Estimated by a model fitted to DFT

{"compound": "zinc-blende GaAs", "system": "chlorine interstitial next to interstitial chlorine", "method": "estimated HSE06", "remark": "shallow levels aren't counted", "energy of the 0/-2 transition above the valence band top [eV]": 1.18}
{"compound": "rutile SnO2", "system": "vacancy-mediated Fe_Sn (V_Sn partner) in the -5 charge state", "method": "ML-predicted r2SCAN", "migration enthalpy [eV]": 2.14}
{"compound": "HfO2", "space_group": "Pca21", "system": "F interstitial beside Fe substituting for Hf", "method": "ML-predicted HSE06", "pair binding energy for a Fermi level at mid-gap [eV]": 0.03}
{"compound": "bixbyite In2O3", "system": "single Ca atom replacing In adjacent to N occupying one O site", "method": "ML-HSE06", "stabilization energy of the pair in Ca_In(0) + N_O(+4) → Ca_In–N_O(+4) [eV]": 2.26}
{"compound": "ZrO2", "system": "Ca_Zr bound to a nearest-neighbour Zr vacancy [-6], monoclinic", "method": "surrogate r2SCAN", "migration barrier [eV]": 2.32}
{"compound": "beta-Si3N4", "space_group": "P63/m", "system": "O at a site normally held by N adjacent to the C interstitial", "method": "ML-predicted HSE06", "defect-pair binding energy for O_N(+1) + C_i(+1) → O_N–C_i(+2) [eV]": -0.65}
{"compound": "zircon-type ZrSiO4", "system": "Ga occupying one Si site paired with Sn on the Zr sublattice at nearest-neighbour distance", "method": "ML-HSE06", "remark": "shallow levels aren't counted", "(0/-1) level measured from the valence band maximum [eV]": 0.74}
{"compound": "cuprite Cu2O", "system": "Br interstitial carrying total charge -1", "method": "surrogate r2SCAN", "kinetic barrier to long-range diffusion [eV]": 0.53}
{"compound": "zinc-blende SiGe", "system": "S on Si's site next to Sn on Ge's site, an ordered alloy", "method": "ML-HSE06", "remark": "shallow levels aren't counted", "+2/+1 ionization level above the VBM [eV]": 0.44}
{"compound": "α-Al2O3", "system": "I on O's site next to Zr on Al's site", "method": "ML-predicted HSE06", "binding energy (positive if they attract) (I_O(+2) + Zr_Al(+1) → I_O–Zr_Al(+3)) [eV]": -0.38}
{"compound": "2H-MoS2", "system": "Be on Mo's site next to O on S's site", "method": "ML-HSE06", "complex binding energy with E_F at the conduction band's bottom [eV]": 0.21}
{"compound": "hafnon, HfSiO4", "system": "nearest-neighbor pair of an extra, interstitial C atom and Sc at a Si site", "method": "surrogate HSE06", "binding energy (positive if they attract) (Sc_Si(-1) + C_i(+1) → Sc_Si–C_i(0)) [eV]": 0.93}
{"compound": "4H-SiC", "system": "defect pair of Mg on the C site and vanadium on the Si site", "method": "ML-estimated DFT-HSE06", "pair binding energy (energy released on pairing) for (Mg_C-vanadium_Si)⁺ from Mg_C⁰ + vanadium_Si⁺ [eV]": 1.73}
{"compound": "wurtzite GaN", "system": "nearest-neighbor pair of germanium replacing a gallium atom and calcium on the gallium site", "method": "estimated HSE06", "binding energy of the +1 complex [eV]": 0.25}
{"compound": "germanium", "system": "substitutional barium on the germanium sublattice paired with bismuth in place of one germanium atom", "method": "ML-estimated HSE06", "remark": "shallow levels aren't counted", "transition level above valence band (+1/0) [eV]": 0.4}
{"compound": "Pt", "space_group": "Fm-3m", "system": "phosphorus hopping via vacancies, fcc, on Pt's site, paired with a vacancy of Pt", "method": "ML-predicted r2SCAN", "energy barrier for diffusion (excluding formation) [eV]": 0.66}